Estimated by a model fitted to DFT

ML-predicted HSE06 gives a defect pair of an indium substitutional on silicon and a phosphorus substitutional on silicon in beta-N₄Si₃ [P6₃/m] (remark: shallow levels aren't counted) a transition level above valence band (+1/0) of 0.02 eV.
ML-predicted HSE06 predicts that Hf on Mo's site next to La on Mo's site in 2H-MoS2 [P63/mmc] (remark: shallow levels aren't counted) has a transition level above valence band (+1/0) of 0.01 eV.
ML-estimated HSE06 gives Hf on Ca's site next to interstitial H in CaF2 [Fm-3m] (remark: shallow levels aren't counted) a transition level above valence band (0/-1) of 8.71 eV.
estimated HSE06 gives a vacancy of O next to interstitial H in α-quartz SiO2 [P3221] (remark: shallow levels aren't counted) a transition level above valence band (+1/0) of 5.48 eV.
surrogate HSE06 predicts that a defect pair of an aluminum substitutional on germanium and copper at an interstitial site in rutile GeO₂ (remark: shallow levels aren't counted) has a transition level above valence band (+1/0) of 2.34 eV.
estimated HSE06 gives Y on Si's site next to interstitial Cl in Si2N2O [Cmc21] (remark: shallow levels aren't counted) a transition level above valence band (0/-1) of 3.04 eV.
ML-estimated HSE06 predicts that a defect pair of a chlorine substitutional on carbon and an yttrium substitutional on silicon in 4H-CSi [P6₃mc] (remark: shallow levels aren't counted) has a transition level above valence band (+1/0) of 2.55 eV.
ML-HSE06 gives Ge on Al's site next to Sn on Al's site in wurtzite AlN [P63mc] (remark: shallow levels aren't counted) a transition level above valence band (0/-2) of 4.92 eV.
ML-estimated HSE06 predicts that Li on Zr's site next to interstitial Cl in monoclinic ZrO2 [P21/c] (remark: shallow levels aren't counted) has a transition level above valence band (-2/-3) of 3.25 eV.
ML-predicted HSE06 gives Au on C's site next to Sn on C's site in C [Fd-3m] (remark: shallow levels aren't counted) a transition level above valence band (+1/0) of 1.2 eV.
surrogate HSE06 gives a defect pair of a zinc substitutional on yttrium and chlorine at an interstitial site in bixbyite O₃Y₂ (remark: shallow levels aren't counted) a transition level above valence band (-1/-2) of 3.11 eV.
ML-estimated HSE06 gives a defect pair of copper at an interstitial site and oxygen at an interstitial site in c-BN (remark: shallow levels aren't counted) a transition level above valence band (+2/+1) of 0.95 eV.